Values estimated by a neural network for materials that may not exist.

[ML-r2SCAN+U and HSE06] O32 Si1 Sr16 V7 (P-1, No. 2): electronic permittivity = 4.28
[ML-r2SCAN] F12 N2 Ti3 (Fmmm, No. 69), calculated at 300 K: isotopically pure lattice thermal conductivity = 1.39 W/(m K)
[ML-HSE06] barium orthogermanate (Pnma, No. 62), Ge_i center (remark: further charges may be stable): transition level above valence band (0/-1) = 4.34 eV
[ML-r2SCAN with HSE06 band edges] YIn/BP(001) Schottky junction (remark: this method failed a lab check): electron barrier = 0.85 eV
[ML-HSE06] La1 O6 Sb1 Sr2 (R-3, No. 148), Mg_La center (remark: further charges may be stable): transition level above valence band (0/-1) = 0.70 eV
[ML-r2SCAN] Cu1 Pt1 Sr2 (P21/m, No. 11): shear modulus = 21.9 GPa
[ML-r2SCAN+rVV10] Li2C2Y2N8·4H2O (P-1, No. 2) (remark: without LO-TO splitting): highest zone-center phonon = 3708 cm⁻¹
[ML-HSE06] Mg1 N6 Si2 Sr4 (Fddd, No. 70), In_N center (remark: further charges may be stable): transition level above valence band (+1/0) = 1.51 eV
[ML-r2SCAN] Mg3Lu on a-Al2O3 (remark: a learned potential made the glass; this method failed a lab check): effective work function = 3.37 eV
[an ML model of a dielectric-dependent hybrid + SOC] β-(AlxGa1−x)2O3 (x = 0.375)–β-AlxIn1−xGaO3 (x = 0.5) heterointerface, strained to β-Al0.25Ga1.75O3 (001) (remark: this method failed a lab check): hole barrier from the first layer into the second = -0.32 eV
[ML-r2SCAN with hybrid band edges] a-Si0.8Ba0.2O1.1N0.47/GaN (remark: a learned potential made the glass; this method failed a lab check): electron barrier = 2.72 eV
[ML-r2SCAN] crystalline Hf3RhN4 on a-HfO2 (remark: a learned potential made the glass): unrelaxed work of separation = 2.42 J/m²
[ML-HSE06] Cu2 Ge1 K2 S4 (P-1, No. 2), Bi_Ge center (remark: further charges may be stable): transition level above valence band (+1/0) = 0.89 eV
[ML-HSE06] lithium lanthanum tetraphosphate (C2/c, No. 15): predicted band gap = 7.84 eV
[ML-r2SCAN] Ge3 Mn3 Sc2 Zr1 (Pnma, No. 62): shear modulus = 69 GPa
[ML-r2SCAN+rVV10 with HSE06 band edges] Pb(001) in contact with Al-ended LiAlO2(101) (γ-LiAlO2 structure): electron barrier = 2.97 eV
[ML-HSE06 + SOC] In0.1875Al0.125Ga0.6875As/Zn0.6875Mg0.3125Se on Ge(110) (remark: this method failed a lab check): electron barrier from the first layer into the second = 0.14 eV
[ML-r2SCAN] Pt7Cu/c-BN(110) Schottky junction: interface energy = 3.70 J/m²
[ML-r2SCAN] amorphous B17C43Nb40 (remark: a learned potential made the glass): formation energy = -0.22 eV/atom
[ML-r2SCAN+rVV10 with HSE06 band edges] tetragonal CsN3(100)/trigonal Ge2As2Te5(0001): valence offset (film less substrate) = -1.48 eV
[ML-r2SCAN with HSE06 band edges] ScNi2Ga on Cd2SeTe(110) (remark: this method failed a lab check): electron barrier = -0.42 eV
[ML-r2SCAN] As5 Ba6 Hf3 N10 Re3 (Pmn21, No. 31): bulk modulus = 73 GPa
[ML-r2SCAN] Ag1 In5 S8 (F-43m, No. 216): bulk modulus = 73 GPa
[ML-r2SCAN] Au1 Ga3 Ir2 Pt3 Ti3 (I-4m2, No. 119): predicted band gap = 0.00 eV